Estimated by a model fitted to DFT

crystal  space group  system  method  pair binding energy (neutral defects, energy released on pairing) [eV]
β-Si3N4  P63/m, #176  Cr–Si defect pair (Cr_i–Si_N)  estimated hybrid DFT (HSE06)  2.88